Machine-learning estimates, not calculations

Calculations on a single Cl atom replacing O in the first coordination shell of Co at an interstitial site in alpha-SnO (P4/nmm) with estimated HSE06 yield a binding energy in the neutral charge state of -0.25 eV.

Calculations on the 1NN complex of an interstitial Li atom with Fe at an interstitial site in tetragonal GeO2 with ML-predicted HSE06 yield a complex binding energy for total charge +1 of 0.37 eV.

Calculations on one Hf atom in place of a host Ga atom with the O_i defect as its nearest neighbour in InGaZnO4 (P2/m) (an ordered alloy) with estimated HSE06 yield an energy lowering upon pairing, Hf_Ga(+1) + O_i(+1) → Hf_Ga–O_i(+2) of -0.13 eV.

With estimated HSE06, we obtain for a complex of one O atom in an interstitial position and an extra Li atom between lattice sites at nearest-neighbour separation in monoclinic HfO2 (remark: shallow levels aren't counted) a +2/+1 level relative to the VBM of 0.6 eV.

With surrogate HSE06, we obtain for the 1NN complex of Fe on the In sublattice with an interstitial Mn atom in zinc-blende InP (F-43m) (remark: shallow levels aren't counted) a transition level above valence band (+1/0) of 0.72 eV.

Calculations on Zn on the Al sublattice directly beside Hf substituting for Al in θ-Al2O3 with ML-estimated HSE06 (remark: shallow levels aren't counted) yield a +1/0 ionization level above the VBM of 0.45 eV.

Calculations on the In_Ga-Lu_Ga pair in β-Ga2O3 with ML-HSE06 yield an equilibrium binding energy at the conduction band's bottom of -0.02 eV.

Calculations on the I_O-Na_In pair in bixbyite In2O3 with ML-predicted HSE06 yield a binding energy (positive if they attract) (Fermi level at the host's own trapped hole's level) of 3.33 eV.

With ML-HSE06, we obtain for a H_Si substitution beside an Ag_Si substitution in zinc-blende SiGe (F-43m) (an ordered alloy) a binding energy (positive if they attract) (Fermi level at the valence band's top) of 1.12 eV.

With ML-estimated HSE06, we obtain for a B_Hf substitution next to a N_i interstitial in Hf0.5Zr0.5O2 in hafnia's polar orthorhombic form, with Hf and Zr in alternate (001) planes a charge-conserving binding energy for B_Hf(-2) + N_i(-1) → B_Hf–N_i(-3) of 0.7 eV.

Calculations on a complex of strontium on the boron site and an extra, interstitial fluorine atom in h-BN (P63/mmc) with surrogate HSE06 yield a binding energy (positive if they attract) (Fermi level at the conduction band's bottom) of 0.44 eV.

With ML-predicted HSE06, we obtain for Te on N's site next to Ti on Si's site in β-Si3N4 a binding energy with the Fermi level at mid-gap of 0.67 eV.